formula	theory	remark	mass density (ρ) [g cm⁻³]
Si–B–O glass (32.5 at.% Si, 1 at.% B and 66.5 at.% O)	ML-r2SCAN+rVV10	a learned potential made the glass	2.20
amorphous Ge3As3Se81Te13	ML-r2SCAN+rVV10	a learned potential made the glass	4.47
ZrIrTaO glass (atomic ratio Zr:Ir:Ta:O = 33:21:21:25)	ML-DFT-r2SCAN	a learned potential made the glass	11.32
amorphous Al51Ta26Hf11Si12 oxide	ML-r2SCAN+rVV10	a learned potential made the glass	5.36
La–Ti–O glass (33.9 at.% La, 5.1 at.% Ti and 61 at.% O)	ML-r2SCAN+rVV10	a learned potential made the glass	6.02
AsTeS glass (atomic ratio As:Te:S = 51:16:33)	ML-r2SCAN+rVV10	a learned potential made the glass	4.10
Zr–Ba–O–N glass (26.4 at.% Zr, 12.4 at.% Ba, 53.2 at.% O and 8 at.% N)	ML-r2SCAN+rVV10	a learned potential made the glass	5.33
Ti–Zr–La–O glass (17.6 at.% Ti, 9.7 at.% Zr, 7.3 at.% La and 65.5 at.% O)	ML-r2SCAN+rVV10	a learned potential made the glass	4.98
Hf–Ta–O–N glass (35.3 at.% Hf, 3.9 at.% Ta, 21.9 at.% O and 38.9 at.% N)	ML-r2SCAN+rVV10	a learned potential made the glass	10.19
amorphous Al12Te53Se35	ML-r2SCAN+rVV10	a learned potential made the glass	5.05
amorphous Zr57Si43 oxynitride with 10% N	ML-r2SCAN+rVV10	a learned potential made the glass	4.18
SnGeSe glass (atomic ratio Sn:Ge:Se = 17:11:72)	ML-r2SCAN+rVV10	a learned potential made the glass	4.61